Formula; Space group; Functional; Largest harvesting figure [GPa]
Ga1 N5 Si3; P2₁2₁2₁, orthorhombic; ML-r2SCAN meta-GGA; 1.18
Sb2 Te3 Zn4; P2₁2₁2, orthorhombic; ML-r2SCAN+rVV10 and r2SCAN; 0.03
O6 Pt1 Sr1 Te1; P2₁, monoclinic; ML-r2SCAN meta-GGA; 2.45
AgBSePo; Cc; ML-r2SCAN meta-GGA; 1.31
Al1 Mn3 O8 Rb1; Cm, monoclinic; ML-r2SCAN+U and PBEsol+U; 0.99
Au2 Cu1 F14 Mg1 Ni2 O2; P3m1, trigonal; ML-r2SCAN+U and HSE06; 0.54
C4 Cu1 N4 Rb3; R3c, rhombohedral; ML-r2SCAN meta-GGA; 1.23
LiGeON; Pca21; ML-r2SCAN meta-GGA; 5.09